Estimated by a model fitted to DFT

ML-estimated HSE06 predicts that the As$_{\mathrm{Si}}$-Co$_{\mathrm{i}}$ complex in diamond cubic silicon has a binding energy E$_{b}$ (Fermi energy at mid-gap, energy released on pairing) of -0.51 eV.
ML-estimated HSE06 predicts that Sn migration by the interstitial mechanism in SiGe (space group F-43m) (ordered zinc-blende, charge -1) has a migration barrier of 0.98 eV.
ML-predicted HSE06 gives P on Al's site next to P on Al's site in α-Al2O3 (space group R-3c) a binding energy E$_{b}$ ((P$_{\mathrm{Al}}$-P$_{\mathrm{Al}}$)$^{••}$ from P$_{\mathrm{Al}}^{×}$ + P$_{\mathrm{Al}}^{••}$, energy released on pairing) of 1.36 eV.
estimated r2SCAN predicts that diffusion of the Te$_{\mathrm{S}}$-V$_{\mathrm{S}}$ complex in ZnS (zinc sulfide) (space group F$\bar{4}$3m) (zinc-blende, net charge 0) has a migration barrier of 2.68 eV.